Pd0.42Cu0.58 exhibits an ML-estimated second-order elastic constant C44 of 75 gigapascals.